Surrogate-model predictions

Q: What does ML-predicted HSE06 give for Fe in interstitial configuration in the +2 charge state in TiO2 (rutile)?
A: The migration barrier is 1.61 eV.

Q: What does estimated HSE06 give for F on O's site next to interstitial Li in rock-salt MgO?
A: The binding energy, neutral complex from neutral partners is 0.33 eV.

Q: What does ML-predicted HSE06 give for a nearest-neighbor pair of N substituting for Te and substitutional C on the Te sublattice in zinc-blende CdTe?
A: The complex binding energy for total charge +1 is 0.95 eV.

Q: What does estimated HSE06 give for substitutional Ge on the Ga sublattice next to a K interstitial in monoclinic Ga2O3 (remark: shallow levels aren't counted)?
A: The transition level above valence band (+2/0) is 4.09 eV.

Task: estimate the ML-predicted HSE06 result for the La_Ti-Li_i pair in tetragonal SrTiO3 [I4/mcm].
Answer: binding energy at E_F = the host's own trapped hole's level 0.01 eV

Task: estimate the ML-HSE06 result for the nearest-neighbour pair of one In atom in place of a host Hf atom and the La-on-Hf substitution in polar orthorhombic HfO2.
Answer: neutral-state association energy 0.91 eV

Task: estimate the ML-HSE06 result for interstitial Fe next to interstitial Na in diamond (remark: shallow levels aren't counted).
Answer: 0/-1 charge-state transition energy above the VBM 4.99 eV

Task: estimate the estimated HSE06 result for Cl on Si's site next to W on C's site in 3C-SiC (remark: shallow levels aren't counted).
Answer: energy of the +3/+2 transition above the valence band top 0.65 eV

Task: estimate the ML-estimated HSE06 result for Na on Al's site next to Sc on Al's site in α-Al2O3 (remark: shallow levels aren't counted).
Answer: thermodynamic charge transition level (0/-1) from the valence band 1.32 eV

Q: What does estimated HSE06 give for interstitially diffusing N carrying total charge +1 in ZrO2 [P42/nmc] (tetragonal)?
A: The kinetic barrier to long-range diffusion is 1.57 eV.

Q: What does ML-predicted r2SCAN give for Mn interstitial in charge state +1 in In2O3 (bixbyite)?
A: The migration barrier is 0.69 eV.

Q: What does ML-predicted HSE06 give for one Na atom in place of a host Zn atom as a nearest neighbour of the Fe-on-Zn substitution in cubic ZnTe (remark: shallow levels aren't counted)?
A: The E(0/-1) − E_VBM is 0.43 eV.

Q: What does estimated HSE06 give for C on O's site next to interstitial Be in HfZrO4 [Pc] (an ordered alloy) (remark: shallow levels aren't counted)?
A: The +6/+2 thermodynamic level below the CBM is 3.07 eV.

Q: What does surrogate HSE06 give for the 1NN complex of Lu occupying one Al site with Y at a site normally held by Al in wurtzite AlN?
A: The neutral complex dissociation energy is -0.11 eV.

Q: What does ML-estimated HSE06 give for Ta on Y's site next to a vacancy of Y in bixbyite Y2O3 (remark: shallow levels aren't counted)?
A: The +3/+2 level relative to the VBM is 0.32 eV.

Q: What does ML-HSE06 give for an extra, interstitial O atom beside an extra, interstitial C atom in α-quartz SiO2 (remark: shallow levels aren't counted)?
A: The -1/-2 transition level relative to the CBM (downward) is 1.3 eV.